Machine-learning estimates, not calculations

compound, functional, remark, work per unit area to separate the interface into two free surfaces [J/m²]
Mg₃Sb₂(0001) covered by hexagonal BN(0001), ML-estimated r²SCAN+rVV10, -, 0.3
Im-3m Cs(110) on Fm-3m LiBr(110), ML-estimated r²SCAN+rVV10, this method failed a lab check: work of separation, 0.3
YVO₄(100) covered by KSmS₂(0001), ML-estimated r²SCAN+rVV10, -, 0.3
LaCuO₂(11-20) covered by Mg(10-11), ML-estimated r²SCAN+rVV10, this method failed a lab check: work of separation, 0.9
tetragonal BaTiO₃(100) covered by Ta₂C(0001), ML-estimated r²SCAN+rVV10, this method failed a lab check: work of separation, 3
Pt₃Si(10-1) covered by Sc₅Si₃(10-10), ML-estimated r²SCAN+rVV10, -, 4.6
P4/mbm Mo3B2(201) on Fm-3m LaS(100), ML-estimated r²SCAN+rVV10, -, 1.9
P63/m Si3N4(0001) on R-3m Sb2Te3(0001), ML-estimated r²SCAN+rVV10, -, 1
SrPd₅(10-10) covered by Cu₃Au(111), ML-estimated r²SCAN+rVV10, -, 3.2
Pm-3m ErMg(100) on P-62m Pd2Ge(11-21), ML-estimated r²SCAN+rVV10, -, 3.3
YZn(100) covered by VRh₃(100), ML-estimated r²SCAN+rVV10, -, 4
ScPt(111) covered by Mo(110), ML-estimated r²SCAN+rVV10, -, 3.5
Nb₃Se₄(11-20) covered by NbP(001), ML-estimated r²SCAN+rVV10, -, 2
TaGe₂(10-10) covered by Ni₃B(001), ML-estimated r²SCAN+rVV10, -, 4.4
cubic HfO₂(111) covered by Cu₂ZnGeSe₄(101), ML-estimated r²SCAN+rVV10, -, 0.7
CaCN₂(11-20) covered by CaZrO₃(010), ML-estimated r²SCAN+rVV10, -, 1.1
P21/c As2Se3(010) on Pnma LaYO3(100), ML-estimated r²SCAN+rVV10, -, 0.5
FeNi₃(110) covered by InTe(110), ML-estimated r²SCAN+rVV10, -, 2.5
Rb₂S(111) covered by YSi(111), ML-estimated r²SCAN+rVV10, this method failed a lab check: work of separation, 0.4
SrHfO₃(010) covered by Fe₃O₄(100), ML-estimated r²SCAN+rVV10, this method failed a lab check: work of separation, 2.2
I4/mcm Mo5Ge3(110) on Pnma GeSe(100), ML-estimated r²SCAN+rVV10, this method failed a lab check: work of separation, 1.9
CdUO₄(010) covered by Cu₃Ge(100), ML-estimated r²SCAN+rVV10, this method failed a lab check: work of separation, 0.9
AgInS₂(110) covered by Ir(111), ML-estimated r²SCAN+rVV10, this method failed a lab check: work of separation, 1.9
TaGe₂(0001) covered by Ag(110), ML-estimated r²SCAN+rVV10, -, 2